Estimates, from a fitted model

Columns: ML-estimated bulk modulus [GPa]; ML-estimated mean atomic volume [Å³]; ML-estimated heat conductivity [W/(cm K)]; ML-estimated Young's modulus [GPa]; ML-estimated Debye temperature [K]
LuCe2Li6Sb5 = 45 23 0.018 76 264
Ga6Ni21Sb2 = 160 12.1 0.15 190 369
Ni3ReKP2O12 = 90 12.2 0.027 120 454
KB8 = 130 10.2 0.41 270 927
PtNi2Pr2 = 90 19.8 0.11 78 211
Ba0.92Ca0.08Cl2 = 32 30 0.012 35 212
NiH2SeO5 = 54 10.3 0.031 76 403
Sr2C = 32 30 0.033 38 215